Estimates, from a fitted model

For each compound: ML-estimated bandgap [eV]; ML-estimated modulus of elasticity [GPa]; ML-estimated bulk modulus K [GPa]
Ca₂Sn₀.₈Ge₀.₂S₄ is 2.4 48.8 42
Na₃BSe₃ is 2.9 23.4 19
Cs₄HgSe₃.₆Ge₀.₄HO₀.₅ is 2.0 19.4 17
ZnSc₂S₂.₄Se₁.₆ is 1.7 81 77
Zr₅Na₄O₁₂ is 5.0 161 120
HfSe₁.₇₇Te₀.₂₃ is 0.74 57 37
Cd₂GeS₄ is 2.7 49.1 44
Ga₀.₉₈Hg₀.₀₂Sb₀.₉₅Te₀.₀₅ is 0.68 76 56
Rb₁.₉₅Cs₀.₀₅Sn₂Hg₃S₈ is 2.5 29.4 21
CuInSe₀.₉₃S₁.₀₇ is 1.2 64 62
rhombohedral YKSe₂ (R3̄m) is 3.3 62 39
Cs₂LiZn₂H₅C₄O₁₄ is 5.6 35.6 28
W₃Mo₃LaNaS₁₄ is 0.78 89 70
CsS₂Cl₅ is 2.9 12.4 9
Ge₄TeO₃ is 1.3 46.8 32
Au₀.₈Rh₁.₂O₃ is 1.3 160 180
TaNb₃K₆S₂₅ is 2.0 27.8 19
SiIr₂S₅ is 1.8 159 120
ZnSiSe is 2.0 87 55
GaRbSe₂ is 2.7 29.5 24
Cu₂K₃AsS₁₁ is 1.8 27.2 20
P₀.₉₅Si₀.₀₅ is 1.4 47.9 28
HgYCsTe₃ is 1.7 31.2 21
monoclinic WSeBr₂ (P2₁/c) is 1.4 33.7 21